crystal; symmetry; method; predicted electronic band gap [eV]
Cs₃KCr₂Br₉; P3̄m1; ML-hybrid DFT (HSE06); 0.00